Ti3Ge (space group #82) by ML-r2SCAN meta-GGA => mean phonon frequency 201 cm-1
Sn2SrLa2 (space group #127) by ML-r2SCAN meta-GGA => reflectance (650 nm) 47.6 %
Co2Rb6O7 (space group #14) by ML-r2SCAN+U => elastic constant (C11) 58 GPa
Zn2AgMg3 (space group #123) by ML-r2SCAN meta-GGA => unscreened plasma energy of free electrons 7.81 eV
ordered Sr0.5Ca0.5Hf0.5Ti0.5O3 (space group #216), at a temperature of 300 K by ML-r2SCAN meta-GGA => heat capacity weighted anharmonic linewidth percent of frequency 6.47
Ta2Na16ON8 (space group #148) by ML-HSE06 hybrid DFT => reflectance below the gap 0.096
PdFe3Bi4 (space group #47) by ML-r2SCAN meta-GGA => resistivity times mean free path along worst axis 24.2 ×10⁻¹⁶ Ω m²
RuAlSb2 (space group I-42d) by ML-r2SCAN+rVV10 => elastic constant (C66) 46.8 GPa
BiMn6O12 (space group #148) by ML-r2SCAN+U => density 6.07 g/cm³
ScNiBi (110) [F-43m]/GdTaO4 (001) [P2/c] junction by ML-r2SCAN+rVV10 with HSE06 band edges (remark: 4f levels left out) => conduction offset (film less substrate) -0.76 eV
CdZnSe2 (space group P-4m2), In on Cd's site, in the growth that favours it most by ML-r2SCAN+rVV10 with HSE06 band edges (remark: further charges may be stable) => formation energy with Fermi level at valence band top (charge -1) 3.29 eV
CrBTa2O8 (010) surface (space group #11) by ML-r2SCAN+U => filled surface states above valence top 0.408 eV